Estimated by a model fitted to DFT

According to estimated HSE, the N–Cr complex (N_O–Cr_i) in rutile GeO2 in #136 has a pair binding energy (positive if bound) for Fermi level at the conduction band minimum of 0.74 eV.